Machine-learning estimates, not calculations

Si (space group Fd-3m), vacancy-mediated Zn diffusion, diamond-cubic, on Si's site, paired with a vacancy of Si, charge -4 by ML-estimated r2SCAN => diffusion barrier 1.81 eV
SiGe (space group F-43m), Sn(i), q = +1, ordered zinc-blende by ML-predicted r2SCAN => diffusion barrier 1.39 eV
Cu2O (space group Pn-3m), B migration by the interstitial mechanism, cuprite, charge +3 by surrogate HSE06 => kinetic barrier to long-range diffusion 0.96 eV
YF3 (space group Pnma), interstitial Zr with charge +2, orthorhombic by ML-estimated r2SCAN => rate-limiting migration barrier 1.67 eV
β-Ga2O3, mobile interstitial He [0] by estimated r2SCAN => long-range migration barrier 0.56 eV
LiTaO3 (space group R3c), vanadium migration by the interstitial mechanism, rhombohedral, charge +5 by ML-HSE06 => migration barrier 3.17 eV
SiC, Au_Si–V_Si pair in charge state -1, 4H by ML-HSE06 => kinetic barrier to long-range diffusion 4.51 eV
WSe2 (space group P63/mmc), migration of interstitial nickel, bulk 2H, charge +2 by ML-estimated r2SCAN => hopping barrier for long-range diffusion 1.17 eV
GeO2 (space group P42/mnm), interstitial C atoms carrying total charge +4, rutile by estimated HSE06 => migration barrier 1.23 eV
ZrO2, interstitial Ge atoms [+2], monoclinic by estimated HSE06 => activation energy for migration 2.85 eV
W (space group Im-3m), Ge on W moving with a neighbouring V_W, bcc by ML-r2SCAN => rate-limiting migration barrier 2.12 eV
Y3Al5O12 (space group Ia-3d), As substituting O and migrating via a O vacancy in the +1 charge state, garnet by ML-predicted r2SCAN => kinetic barrier to long-range diffusion 2.38 eV
Al2O3 (space group R-3c), P substituting O and migrating via a O vacancy in the -1 charge state, corundum by estimated r2SCAN => migration energy 4.81 eV
ZrSiO4 (space group I41/amd), N migration by the interstitial mechanism, zircon-type, charge -1 by estimated r2SCAN => migration energy 1.29 eV
GaN (space group P63mc), F migration by the vacancy mechanism, wurtzite, on N's site, paired with a vacancy of N, charge +1 by ML-predicted r2SCAN => migration barrier 3.98 eV
InP (space group F-43m), interstitial W diffusion, zinc-blende, charge +4 by ML-predicted r2SCAN => activation energy for migration 1.89 eV